Machine-learning estimates, not calculations

formula	space group	case	theory	result
rutile SnO2	-	Mn on Sn's site next to N on O's site	ML-predicted HSE06	energy gain upon Mn_Sn(-1) + N_O(0) → Mn_Sn–N_O(-1) 0.23 eV
2H-MoS2	P63/mmc	nearest-neighbour configuration of Fe on the Mo sublattice and O on the S sublattice	surrogate HSE06	binding energy of the neutral pair 0.01 eV
anatase TiO2	-	Cu interstitial as a nearest neighbour of one F atom in an interstitial position	ML-estimated HSE06	neutral complex dissociation energy 2.81 eV
α-quartz SiO2	-	complex of the Be_Si substitutional defect and Ga on the Si sublattice at nearest-neighbour separation	ML-estimated HSE06	binding energy when E_F lies at mid-gap -1.11 eV